Please note that all values here are machine-learned estimates of the indicated method's results, not actual calculations or measurements. Some random noise has been added.

Within the ML-estimated r2SCAN meta-GGA approximation, the relaxed interfacial work of separation for the Au(111)/rhombohedral oxyfluoride-structured YOF(0001) interface with 10.1 F atoms per square nanometre (remark: not checked against measurements) takes the value 0.9 J/m^2.
Question: For a film of Pb(111) on rock salt-structured MgO(110) with O at a coverage of 1/2 ML at the interface (remark: not checked against measurements), what is the work of separation after relaxation in ML-estimated r2SCAN meta-GGA? Answer: 0.7 J/m^2.
Property: relaxed separation work (lower of the values for leaving the impurity on the film or on the substrate); system: Tl(0001) bonded to Ti-ended 211 MAX-structured Ti2AlN(0001) with a sheet density of 3.0e14 Zr atoms per cm² in between (remark: not checked against measurements); ML-estimated r2SCAN meta-GGA value: 2.3 J/m^2.
The entry for SiO2(111) (α-cristobalite type) covered first with B at a dose of 1.1e15 cm^-2 and then with Ag(111) (remark: not checked against measurements) records the ML-estimated r2SCAN meta-GGA work of separation after relaxation as about 0.3 J/m^2.
With ML-estimated r2SCAN+rVV10, the separation energy per unit area (after relaxation, impurity kept on the side that minimizes the energy) for the CuPd(110)/In2O3(110) (bixbyite type) interface with a sheet density of 4.1e14 Cl atoms per cm² (remark: this method failed a lab check: a work of adhesion's change between two substrates) is 0.45 J/m^2.
ML-estimated r2SCAN+rVV10 work of separation for Al3Sc(111) on Ti-ended aluminium diboride-structured TiB2(0001) with 13.6 atoms of Cl per square nanometre where the two meet (remark: this method has passed no lab check, and failed one on pairs that react): 0.9 J/m^2.
The ML-estimated r2SCAN meta-GGA data give the relaxed work of adhesion for the In(101)/rock salt-structured VN(001) stack with 4.5 atoms of Al per square nanometre between the layers (remark: not checked against measurements) as about 0.93 J/m^2.
Using ML-estimated r2SCAN meta-GGA, we find that the relaxed work of separation for Sn(100) deposited over 12.7 S atoms per square nanometre on FeB-structured TiSi(001) (remark: not checked against measurements) is 0.12 J/m^2.
In the ML-estimated r2SCAN+rVV10 description of N-ended antiperovskite-structured Ti3AlN(001) coated with Cr(110), with H impurities at 7.9e14 cm⁻² at the boundary (remark: this method has passed no lab check, and failed one on pairs that react), the interfacial work of separation is about 2.5 J/m^2.
Note that the ML-estimated r2SCAN meta-GGA interfacial work of separation for MnP-structured NiGe(210) covered first with C at a coverage of 1/3 ML and then with Cu(111) (remark: not checked against measurements) is about 1.7 J/m^2.
The ML-estimated r2SCAN meta-GGA number for the film-substrate work of separation (including relaxation, with the impurity remaining on the surface where it is more stable) of Os(0001) bonded to GeO2(110) (rutile type) with Cl at 12.6 atoms per nm² in between (remark: not checked against measurements) is 0.21 J/m^2.
Result for W(110) on molybdenum disilicide-structured MoSi2(101) with O at a dose of 5.6e14 cm^-2 between them (remark: this method has passed no lab check, and failed one on pairs that react), ML-estimated r2SCAN+rVV10 level, impurity-modified work of separation: 2.6 J/m^2.
Going by ML-estimated r2SCAN+rVV10, the interfacial work of separation (both surfaces relaxed, impurity retained by the one that binds it more strongly) for FeSi-structured CoSi(001) coated with NiAl(110), with H at a coverage of 0.35 ML at the boundary (remark: this method has passed no lab check, and failed one on pairs that react) should be about 2.3 J/m^2.
Within ML-estimated r2SCAN meta-GGA, the relaxed work of adhesion for Al(001) in contact with Al2O3(0001) (corundum type) across an interface containing 10.2 B atoms per square nanometre (remark: not checked against measurements) comes to 0.80 J/m^2.
In ML-estimated r2SCAN+rVV10, the work of separation associated with Tl(0001) on ζ-Fe2N-structured Mo2C(110) with 1.00 ML of B where the two meet (remark: this method has passed no lab check, and failed one on pairs that react) is 1.61 J/m^2.
Estimated separation energy per unit area (after relaxation, impurity kept on the side that minimizes the energy) for sinoite-structured Si2N2O(110) covered first with 11.1 Al atoms per square nanometre and then with TiN(001) (remark: not checked against measurements) (ML-estimated r2SCAN meta-GGA): about 1.2 J/m^2.
Turning to Co(0001) in contact with delafossite-structured PtCoO2(01-12) across an interface containing B impurities at 5.8e14 cm⁻² (remark: this method has passed no lab check, and failed one on pairs that react), the ML-estimated r2SCAN+rVV10 work of separation (relaxed, with the impurity staying on whichever surface gives the lower energy) amounts to 2.84 J/m^2.
